YRh/Si(110) Schottky junction | ML-r2SCAN with HSE06 band edges (remark: this method failed a lab check) | electron barrier: 0.42 eV
cubic BaLa4V6CoSi10 (Fm-3m) | ML-r2SCAN | shear modulus: 58 GPa
Au(001) on a Si-terminated Ti3SiC2(0001) (312 MAX type) substrate | ML-r2SCAN+rVV10 (remark: this method failed a lab check) | work of separation: 2.86 J/m²
krieselite (Al2GeO4F2), Zr_Al center | ML-DD-RSH-CAM (remark: further charges may be stable) | transition level above valence band (0/-1): 8.29 eV
tetragonal Fe6H(001) (P-4m2) | ML-PBEsol | work function: 4.45 eV
Ti3Pt5/F-terminated diamond(111) Schottky junction | ML-r2SCAN | interface energy: -3.44 J/m²
amorphous SiO2/HfO2 with a mixed-oxide dipole layer (75% B, 25% Hg) | ML-r2SCAN (remark: a learned potential made the glass; this method failed a lab check; the HfO2 is largely crystalline) | threshold shift: -0.569 V
orthorhombic Ti3Fe3AlSb3 (Imm2) | ML-r2SCAN | energy of formation: -0.36 eV/atom